Surrogate-model predictions

1. TiAl3(101)/NbAs2(20-1): ML-predicted r2SCAN+rVV10 work of separation 2.81 J/m2
2. Al(110)/CaCd2Sb2(0001): ML-predicted r2SCAN+rVV10 (remark: this method failed a lab check: work of separation) work of separation 0.92 J/m2
3. NbIr(100)/Ti2GaN(0001): ML-predicted r2SCAN+rVV10 work of separation 5.69 J/m2
4. SrTl(111)/Ni2Si(001): ML-predicted r2SCAN+rVV10 work of separation 2.34 J/m2
5. TiSi2(010) (Cmcm)/MnPt(001): ML-predicted r2SCAN+rVV10 work of separation 3.47 J/m2
6. P63/mmc Be(0001) on I4/mmm TiGa3(001): ML-predicted r2SCAN+rVV10 work of separation 3.16 J/m2
7. MoSi2(001)/AgLaOS(001): ML-predicted r2SCAN+rVV10 (remark: this method failed a lab check: work of separation) work of separation 1.74 J/m2
8. Pt3Si(110)/PtCoO2(0001): ML-predicted r2SCAN+rVV10 work of separation 5.1 J/m2
9. Sr3SnO(100)/rhombohedral Ga2O3(01-12): ML-predicted r2SCAN+rVV10 (remark: this method failed a lab check: work of separation) work of separation 2.42 J/m2
10. YB-terminated aluminium diboride-structured YB2(11−21) with a Fe(110) overlayer: ML-predicted r2SCAN+rVV10 (remark: this method has passed no lab check, and failed one on pairs that react) work of separation 4.1 J/m2
11. F-43m BP(110) on P21/c LaTaO4(001): ML-predicted r2SCAN+rVV10 work of separation 0.75 J/m2
12. PrScO3(100)/ilmenite-type CaSnO3(10-14): ML-predicted r2SCAN+rVV10 work of separation 2.18 J/m2
13. Na(110) on ZnWO4(010) (wolframite structure): ML-predicted r2SCAN+rVV10 (remark: this method failed a lab check: a work of adhesion's change between two substrates) work of separation 0.95 J/m2
14. Ag(110)/PbI2(0001): ML-predicted r2SCAN+rVV10 (remark: this method failed a lab check: work of separation) work of separation 0.42 J/m2
15. CrB4(100)/Fe3Si(110): ML-predicted r2SCAN+rVV10 work of separation 4.63 J/m2
16. Sn(110)/ZrTe5(010): ML-predicted r2SCAN+rVV10 work of separation 0.36 J/m2